Surrogate-model predictions

When I-43d Y2C3(100) on I-4 Cu2ZnSnSe4(100) is calculated with ML-r2SCAN+rVV10 (remark: this method failed a lab check: work of separation), the work of separation is 2.1 J/m². We ran ML-r2SCAN+rVV10 on Fdd2 Y3Ge5(001) on P4/nmm AgLaOS(102) (remark: this method failed a lab check: work of separation) and found that its work of separation is 1.3 J/m². We ran ML-r2SCAN+rVV10 on hexagonal Ti2GaC(0001) deposited on hexagonal YSi2(11-20) and found that its work of separation is 3.3 J/m². We ran ML-r2SCAN+rVV10 on Immm Nb3B4(101) on Pm-3m TmTl(110) and found that its work of separation is 3 J/m². When rhombohedral GaGeTe(0001) deposited on hexagonal LaSeF(0001) is calculated with ML-r2SCAN+rVV10, the work of separation is 0.4 J/m². We ran ML-r2SCAN+rVV10 on tetragonal InBi(001) deposited on trigonal PtTe2(0001) and found that its work of separation is 0.4 J/m². We ran ML-r2SCAN+rVV10 on cubic AgCl(110) deposited on trigonal SrMg2As2(0001) and found that its work of separation is 1.2 J/m². When hexagonal MoC(11-20) deposited on rhombohedral NaNO3(0001) is calculated with ML-r2SCAN+rVV10 (remark: this method failed a lab check: work of separation), the work of separation is 1.9 J/m².